Neural-network predictions (not simulated directly)

## ZrCo2/AlN(0001)
ML-r²SCAN with HSE06 band edges results
remark: this method failed a lab check
Schottky barrier Φ_p: 2.77 eV

## ScIn3/O-terminated diamond(001)
ML-r²SCAN with HSE06 band edges results
remark: this method failed a lab check
Schottky barrier Φ_p: 1.84 eV

## Hf2Au on CdZnTe2(110)
ML-r²SCAN with HSE06 band edges results
remark: this method failed a lab check
Schottky barrier Φ_p: 1.10 eV

## RuZn3/Si(110)
ML-r²SCAN with HSE06 band edges results
remark: this method failed a lab check
Schottky barrier Φ_p: 0.57 eV

## PtSn/SiGe(001)
ML-r²SCAN with HSE06 band edges results
remark: this method failed a lab check
Schottky barrier Φ_p: 0.20 eV

## Ti3Pd5/4H-SiC(000-1)
ML-r²SCAN with HSE06 band edges results
remark: this method failed a lab check
Schottky barrier Φ_p: 1.82 eV

## MnSi/In2AsP(001)
ML-r²SCAN with HSE06 band edges results
remark: this method failed a lab check
Schottky barrier Φ_p: 0.80 eV

## RuAl/InAs(001)
ML-r²SCAN with HSE06 band edges results
remark: this method failed a lab check
Schottky barrier Φ_p: 0.56 eV

## AuCu/In2AsP(110)
ML-r²SCAN with HSE06 band edges results
remark: this method failed a lab check
Schottky barrier Φ_p: 0.69 eV

## CaGe/AlGaSb2(001)
ML-r²SCAN with HSE06 band edges results
remark: this method failed a lab check
Schottky barrier Φ_p: 0.62 eV

## PtSn2/c-BN(110)
ML-r²SCAN with HSE06 band edges results
remark: this method failed a lab check
Schottky barrier Φ_p: 3.50 eV

## YIn on CdTe(001)
ML-r²SCAN with HSE06 band edges results
remark: this method failed a lab check
Schottky barrier Φ_p: 1.23 eV

## YGa2/GaSb(110)
ML-r²SCAN with HSE06 band edges results
remark: this method failed a lab check
Schottky barrier Φ_p: 0.28 eV

## Mo3Ga/AlGaSb2(001)
ML-r²SCAN with HSE06 band edges results
remark: this method failed a lab check
Schottky barrier Φ_p: 0.30 eV

## TaNi3 on diamond(001)
ML-r²SCAN with HSE06 band edges results
remark: this method failed a lab check
Schottky barrier Φ_p: 0.96 eV

## HfIr3 on SiGe(001)
ML-r²SCAN with HSE06 band edges results
remark: this method failed a lab check
Schottky barrier Φ_p: 0.36 eV